Surrogate-model predictions

[estimated r2SCAN+rVV10] Fm-3m Pt(100) on Pm-3m TmAu(110): W_sep = 4.6 J/m²
[estimated r2SCAN+rVV10] TiO2(110) [P42/mnm]/NaBr(110) stack: W_sep = 0.3 J/m²
[estimated r2SCAN+rVV10] Pm-3n Mo3Ga(100) on Pbcn Mo2C(111): W_sep = 4.87 J/m²
[estimated r2SCAN+rVV10] FeAl3Si2(110)/SrCl2(111) stack (remark: this method failed a lab check: work of separation): W_sep = 0.43 J/m²
[estimated r2SCAN+rVV10] ThRh3(110)/Nb2Se9(001) stack (remark: this method failed a lab check: work of separation): W_sep = 2.34 J/m²
[estimated r2SCAN+rVV10] Pnma YF3(010) on F-43m ScNiSb(110): W_sep = 0.66 J/m²
[estimated r2SCAN+rVV10] AgMg(110) on V-ended V2AlC(0001) (211 MAX structure) (remark: this method has passed no lab check, and failed one on pairs that react): W_sep = 3.31 J/m²
[estimated r2SCAN+rVV10] Pt(001)/CaF2(111) stack (remark: this method failed a lab check: a work of adhesion's change between two substrates): W_sep = 0.47 J/m²
[estimated r2SCAN+rVV10] ScSb(100)/Si(110) stack (remark: this method failed a lab check: work of separation): W_sep = 1.36 J/m²
[estimated r2SCAN+rVV10] R-3 CaSnO3(0001) on P63/mmc K3As(0001): W_sep = 1.28 J/m²
[estimated r2SCAN+rVV10] Rh(111)/Si-terminated RuSi(111) stack (remark: this method has passed no lab check, and failed one on pairs that react): W_sep = 4.61 J/m²
[estimated r2SCAN+rVV10] Sm(0001)/PbTi3O7(001) stack (remark: this method failed a lab check: work of separation): W_sep = 2.97 J/m²